Within ML-r2SCAN meta-GGA, RbMgNbO4 (#33) is found to have a bulk modulus B0 of 27.3 GPa. Within ML-r²SCAN+rVV10 with HSE06 band edges, a film of ThP (100) on Ba2HfS4 (001) (remark: this method failed a lab check) is found to have an n-type Schottky barrier height of -0.61 eV. A N-on-O substitution in ScAlSO6 (#163) was studied in ML-DD-RSH-CAM (remark: further charges may be stable), where its (0/-1) acceptor level above the valence band equals 4.20 eV. The (0001) face of Na2PaBr6 (#163) was studied in ML-r²SCAN+rVV10, where its ionisation energy equals 5.21 eV. Within ML-HSE06 hybrid DFT, the (203) face of RbSrSb (#62) (from the bulk band edges) is found to have an ionisation energy of 3.23 eV. Mg7CdTi8O24 (#221) was studied in ML-r2SCAN meta-GGA, where its high-frequency dielectric constant ε∞ (r2SCAN) equals 5.00. crystalline V3Zr on amorphous HfO2 was studied in ML-r2SCAN meta-GGA (remark: a learned potential made the glass), where its work of separation W_sep without relaxation equals 3.92 J m-2. Within ML-r²SCAN+rVV10, melt-quenched amorphous SiO2–B2O3–ZrO2 (82.2 mol% SiO2, 8.1 mol% B2O3, 9.7 mol% ZrO2) (remark: a learned potential made the glass) is found to have a dens. of 2.40 g/cm³. Within ML-RPBE, the (110) face of Ag2HgGeS4 (#82) is found to have a *OH adsorption energy ΔE from RPBE of 0.86 eV. Rb2UMoO6 (P3m1) was studied in ML-r²SCAN+U, where its effective mass of electrons equals 4.4 m0. The (001) face of Mo6ZnC3Sb2 (#63) was studied in an ML model of the study of adsorption in HSE06+D4 (starting from r²SCAN's structures), where its H adsorption energy (HSE06+D4) equals -0.57 eV. Mg3Ni2Fe3ScO11 (C2) was studied in ML-r²SCAN+U, where its G-modulus equals 87 GPa. LiAg3Mn2O6 (C2/m) was studied in ML-r²SCAN+U and HSE06, where its low-frequency dielectric constant equals 12.0. The (20-1) face of NaSb(PO4)2 (#12) was studied in ML-r2SCAN meta-GGA, where its ionisation energy equals 7.97 eV. Within ML-r2SCAN meta-GGA, Ca2Cu3ZnGe4 (#139) is found to have a predicted E_gap of 0.00 eV. YMg2Pd9 (#123) was studied in ML-r2SCAN meta-GGA, where its bulk modulus B0 equals 140 GPa. ZnSi6Ir3N2 (#13) was studied in ML-r2SCAN meta-GGA, where its predicted E_gap equals 0.00 eV. Rb3VTe2Se2 (Fmm2) was studied in ML-r²SCAN+rVV10, where its bulk modulus B0 equals 16.0 GPa. Within ML-r2SCAN meta-GGA, Ga7Si8AsO28 (#1) is found to have an effective mass of electrons of 1.59 m0. Pu2Se3 (#163) was studied in ML-HSE06 hybrid DFT, where its predicted E_gap equals 1.42 eV. Within ML-r2SCAN meta-GGA, CeMo2O8 (#164) is found to have a G-modulus of 14.0 GPa. Sr2MnTaO6 (#139) was studied in ML-r²SCAN+U and HSE06, where its low-frequency dielectric constant equals 29.2. Within ML-r2SCAN meta-GGA, the (210) face of Hf2Ta4Co2Re3Ni (#51) is found to have a workfunction of 4.39 eV. a Ti3Sr gate on SiO2 was studied in ML-r2SCAN meta-GGA (remark: a learned potential made the glass; this method failed a lab check), where its EWF equals 2.85 eV.